Neural-network predictions for real and hypothetical materials

| Crystal | Space group | Case | Method | Remark | Result |
|---|---|---|---|---|---|
| a-Si0.45Ti0.26P0.17Hf0.12O0.915N0.78 | - | - | ML-DFT-r2SCAN | a learned potential made the glass | DC dielectric constant 12 |
| triclinic AuCuRbCsO2 | P1, no. 1 | - | ML-DFT-r2SCAN | without LO-TO splitting | highest-frequency Γ mode without LO–TO splitting 645 1/cm |
| K4CaAs2 | R-3m | (10-11) surface, from the bulk band edges | ML-DFT-HSE06 | - | ionization energy 2.5 eV |
| Ca3Rh2As4 | C2/m | (20-1) surface | ML-DFT-r2SCAN | - | electron work function 3.1 eV |